Estimates, from a fitted model

compound | ML-estimated energy gap [electron-volts]
Y2Pr4O9 is 4.48
Sb2Se2.5S0.5 is 1.19
H2Ge6O12.5S0.5 is 4.60
double perovskite MgTiGd2O6 is 4.02
BiLiSeTe is 0.20
CdYb2O4 is 4.11
Pb1.99Ba0.01Ti4O9F2 is 3.03
IS3 [P-1] is 2.13
Co1.01Al1.99O4 is 3.84
ScAlSeCl4 is 3.62
cubic Gd3.5Ga4.5O12 [Ia-3d, No. 230] is 4.98
La4S3O4 is 2.79
YbIn3O6 is 3.23
TbKSiSe4 is 2.65
Zn2TiLi2K2S6 is 2.48
Bi3O4F is 2.95
CrS3 is 1.09
cubic Ho2Sn1.9In0.1O7 [Fd-3m, No. 227] is 4.82
Ir0.4Cr0.6O2 is 0.53
Ga0.98Al0.02SbTe3 is 0.63
Cd12Si17B8O58 is 5.35
cubic PdK2Br3Cl3 [Fm-3m, No. 225] is 1.65
Te0.4V1.6PbO6 is 2.67
Li1.62Rb0.18Se is 3.42